amorphous (TiO2)0.788(Nb2O5)0.152(La2O3)0.061 | ML-r2SCAN+rVV10 (remark: a learned potential made the glass) | density 4.45 g/cm³
amorphous (TeO2)0.857(Ta2O5)0.126(Nb2O5)0.017 | ML-r2SCAN+rVV10 (remark: a learned potential made the glass) | density 5.99 g/cm³
amorphous 85.4SiO<sub>2</sub>·8.1B<sub>2</sub>O<sub>3</sub>·6.5HfO<sub>2</sub> | ML-r2SCAN+rVV10 (remark: a learned potential made the glass) | density 2.50 g/cm³
amorphous Sb8Zr81Se11 | ML-r2SCAN+rVV10 (remark: a learned potential made the glass) | density 6.53 g/cm³
amorphous Sn39Zn32In23Ga6 oxide | ML-r2SCAN+rVV10 (remark: a learned potential made the glass) | density 6.39 g/cm³
amorphous Hf53Al22La15Y10 oxide | ML-r2SCAN+rVV10 (remark: a learned potential made the glass) | density 7.40 g/cm³
amorphous (CaO)0.453(SiO2)0.442(Al2O3)0.105 | ML-r2SCAN+rVV10 (remark: a learned potential made the glass) | density 2.80 g/cm³
amorphous Si68Ga32 oxide | ML-r2SCAN+rVV10 (remark: a learned potential made the glass) | density 2.85 g/cm³